non-crystalline Ge0.52Si0.48O1.042N0.639 | ML-r2SCAN+rVV10 (remark: a learned potential made the glass) | formation energy: -1.62 eV/atom
non-crystalline (HfO2)0.8(SiO2)0.16(ZrO2)0.04 | ML-r2SCAN+rVV10 (remark: a learned potential made the glass) | formation energy: -3.60 eV/atom
non-crystalline (ZnO)0.697(SiO2)0.277(B2O3)0.026 | ML-r2SCAN+rVV10 (remark: a learned potential made the glass) | formation energy: -2.11 eV/atom
non-crystalline (ZrO2)0.592(Sc2O3)0.275(La2O3)0.134 | ML-r2SCAN+rVV10 (remark: a learned potential made the glass) | formation energy: -3.75 eV/atom
non-crystalline Ni56Si34P10 (at.%) | ML-DFT-r2SCAN (remark: a learned potential made the glass) | formation energy: -0.37 eV/atom
amorphous Ge17S49Te34 | ML-r2SCAN+rVV10 (remark: a learned potential made the glass) | formation energy: -0.08 eV/atom
amorphous Hf88Sr12 oxynitride with 59% N | ML-r2SCAN+rVV10 (remark: a learned potential made the glass) | formation energy: -2.49 eV/atom
non-crystalline Zr11As31Se21S37 (at.%) | ML-r2SCAN+rVV10 (remark: a learned potential made the glass) | formation energy: -0.32 eV/atom